* a-ZrO2 with a BaCo overlayer, with 2 O/nm² at the interface: ML-DFT (r2SCAN) (remark: a learned potential made the glass) W_sep (unrelaxed) 2.7 J m-2
* TiPd on amorphous HfO2: ML-DFT (r2SCAN) (remark: a learned potential made the glass) W_sep (unrelaxed) 3.0 J m-2
* a-ZrO2 with a Ni3Bi overlayer, with 4.5 O/nm² at the interface: ML-DFT (r2SCAN) (remark: a learned potential made the glass) W_sep (unrelaxed) 1.8 J m-2
* a-HfO2 with a largely disordered PbTi overlayer, with 2 O/nm² at the interface: ML-DFT (r2SCAN) (remark: a learned potential made the glass) W_sep (unrelaxed) 2.6 J m-2
* Bi3Mn on amorphous SiO2: ML-DFT (r2SCAN) (remark: a learned potential made the glass) W_sep (unrelaxed) 0.0 J m-2
* Y3Re on amorphous Al2O3: ML-DFT (r2SCAN) (remark: a learned potential made the glass) W_sep (unrelaxed) 3.4 J m-2
* a-SiO2 with a CuNb overlayer: ML-DFT (r2SCAN) (remark: a learned potential made the glass) W_sep (unrelaxed) 0.8 J m-2
* WNb on amorphous HfO2: ML-DFT (r2SCAN) (remark: a learned potential made the glass) W_sep (unrelaxed) 3.0 J m-2
* a-HfO2 with a Mg3Ba overlayer: ML-DFT (r2SCAN) (remark: a learned potential made the glass) W_sep (unrelaxed) 1.9 J m-2
* Nb3Pb on amorphous HfO2: ML-DFT (r2SCAN) (remark: a learned potential made the glass) W_sep (unrelaxed) 1.0 J m-2
* a-HfO2 with a crystalline Ag3Ta overlayer: ML-DFT (r2SCAN) (remark: a learned potential made the glass) W_sep (unrelaxed) 1.8 J m-2
* a-SiO2 with a CuPb overlayer: ML-DFT (r2SCAN) (remark: a learned potential made the glass) W_sep (unrelaxed) 0.0 J m-2
* OsSr on amorphous HfO2 with 2 O/nm² between them: ML-DFT (r2SCAN) (remark: a learned potential made the glass) W_sep (unrelaxed) 2.6 J m-2
* a-ZrO2 with a TaHf overlayer: ML-DFT (r2SCAN) (remark: a learned potential made the glass) W_sep (unrelaxed) 4.2 J m-2
* a-HfO2 with an Ag3Ru overlayer, with 7 O/nm² at the interface: ML-DFT (r2SCAN) (remark: a learned potential made the glass) W_sep (unrelaxed) 2.7 J m-2
* a-SiO2 with a Co3Ta overlayer: ML-DFT (r2SCAN) (remark: a learned potential made the glass) W_sep (unrelaxed) 1.4 J m-2
* MgTa on amorphous HfO2 with 7 O/nm² between them: ML-DFT (r2SCAN) (remark: a learned potential made the glass) W_sep (unrelaxed) 3.1 J m-2
* GaRh on amorphous HfSiO4: ML-DFT (r2SCAN) (remark: a learned potential made the glass) W_sep (unrelaxed) 0.5 J m-2
* Tl3W on amorphous HfO2: ML-DFT (r2SCAN) (remark: a learned potential made the glass) W_sep (unrelaxed) 0.4 J m-2
* a-Al2O3 with a crystalline W3HfN4 overlayer: ML-DFT (r2SCAN) (remark: a learned potential made the glass) W_sep (unrelaxed) 1.3 J m-2
* a-Al2O3 with a largely disordered CaZr overlayer: ML-DFT (r2SCAN) (remark: a learned potential made the glass) W_sep (unrelaxed) 3.8 J m-2
* crystalline Tc3Al on amorphous Al2O3 with 2 O/nm² between them: ML-DFT (r2SCAN) (remark: a learned potential made the glass) W_sep (unrelaxed) 1.8 J m-2
* crystalline Pt3Au on amorphous HfSiO4 with 2 O/nm² between them: ML-DFT (r2SCAN) (remark: a learned potential made the glass) W_sep (unrelaxed) 1.0 J m-2
* a-HfSiO4 with a CdCo overlayer, with 4.5 O/nm² at the interface: ML-DFT (r2SCAN) (remark: a learned potential made the glass) W_sep (unrelaxed) 1.5 J m-2